Surrogate-model predictions

At the ML-predicted HSE06 level, the Ag_Al-Si_Al complex in α-Al2O3 (R-3c) (remark: shallow levels aren't counted) shows a +1/0 level, VBM-referenced of 0.93 eV.
At the surrogate HSE06 level, the I_O-Ti_Zr complex in monoclinic ZrO2 shows a binding energy evaluated at the conduction band's bottom of 0.76 eV.
At the ML-predicted HSE06 level, the P_C-Sb_Si complex in 4H-SiC shows a Fermi-level-dependent binding energy at the conduction band's bottom of 0.18 eV.
According to ML-HSE06, the nearest-neighbour pair of the Ni_i defect and P substituting for Si in silicon has a E_B (neutral) of -0.07 eV.